These calculated values have been blurred a little, so none is exact

wurtzite GaN in P63mc, Mn substituting for Ga paired with Sn substituting for Ga at nearest-neighbour distance by approximate HSE06 => binding energy when E_F lies at mid-gap 0.35 eV
zinc-blende GaP in F-43m, substitutional N on the P site with the S_P substitutional defect as its nearest neighbour by approximate HSE06 (remark: the host may rearrange around N_P–S_P(-1)) => complex binding energy with E_F at the conduction band's bottom 0.83 eV
baddeleyite-type HfO2, nearest-neighbor pair of Sn in place of one Hf atom and Al substituting for Hf by approximate HSE06 => energy gain upon Al_Hf(0) + Sn_Hf(0) → Al_Hf–Sn_Hf(0) 0.53 eV
β-Ga2O3, complex of a single C atom replacing O and the In_Ga substitutional defect at nearest-neighbour separation by approximate HSE06 => binding energy of the +3 complex -0.09 eV
wurtzite AlN, Hf substituting for Al with Ti occupying one Al site as its nearest neighbour by approximate HSE06 => binding energy (positive if they attract) (Hf_Al(0) + Ti_Al(0) → Hf_Al–Ti_Al(0)) 1.04 eV
monoclinic ZrO2 in P21/c, Nb_Zr substitutional defect as a nearest neighbour of N substituting for O by approximate HSE06 => binding energy (positive if they attract) (N_O(-1) + Nb_Zr(-1) → N_O–Nb_Zr(-2)) -0.35 eV
β-Si3N4, B on Si's site next to Hf on Si's site by approximate HSE06 (remark: some electrons of B_Si–Hf_Si(-2) may be the host's own) => reaction energy gain for B_Si(-1) + Hf_Si(-1) → B_Si–Hf_Si(-2) -0.15 eV
4H-SiC in P63mc, B on C's site next to S on C's site by approximate HSE06 => binding energy associated with B_C(-1) + S_C(+1) → B_C–S_C(0) 0.5 eV
wurtzite ZnO in P63mc, complex of copper replacing a zinc atom and substitutional indium on the zinc sublattice by approximate HSE06 => complex binding energy, Cu_Zn(0) + In_Zn(+1) → Cu_Zn–In_Zn(+1) -0.12 eV
zinc-blende GaAs, Si_As-Te_As complex by approximate HSE06 => binding energy (positive if they attract) (between neutral defects) 1.57 eV
c-BN, O_N substitution next to a vacant nitrogen site by approximate HSE06 (remark: O_N–v_N can rearrange into a lower defect; v_N can rearrange into a lower defect) => binding energy with pair and constituents neutral 2.97 eV
c-In2O3, W on In's site next to Zr on In's site by approximate HSE06 => binding energy (Fermi level at the conduction band's bottom) -0.6 eV
α-Al2O3 in R-3c, N substituting for O as a nearest neighbour of F on the O sublattice by approximate HSE06 => binding energy of the complex formed via F_O(+1) + N_O(+2) → F_O–N_O(+3) -0.66 eV
diamond cubic Si in Fd-3m, 1NN complex of Ge at a site normally held by Si with Zn at a site normally held by Si by approximate HSE06 => neutral binding energy 0.03 eV
HfZrO4 in Pc, Sc_Hf-Si_Hf complex, an ordered alloy by approximate HSE06 => binding energy with pair and constituents neutral 0.5 eV
bulk 2H-MoS2, Ti on Mo's site next to a vacancy of Mo by approximate HSE06 => binding energy associated with Ti_Mo(-1) + v_Mo(0) → Ti_Mo–v_Mo(-1) 1.06 eV